Estimates, from a fitted model

compound | ML-estimated band gap [electron volts]
Cu3NbS3.86Se0.14: 2.55
CoBi6Pb4S14: 0.85
MnAs0.1P0.9Se3: 2.26
K2SnBr5.46I0.54: 2.30
Cs6La2MgI14: 3.99
CsAgS: 2.49
Ca2Sb7HO14: 3.10
GdSc2Bi2O6F3: 3.62
Tl0.49In0.8Sn0.51Se2: 1.26
Na2AgInBr6: 2.88
CuIn2S4: 1.09
Rb2CaSb2O7: 3.81
Sc0.92Ga0.08AgSnS4: 1.45
Zn3AsN: 0.83
Pr5P2ClO10: 4.59
HgIrCl6: 1.79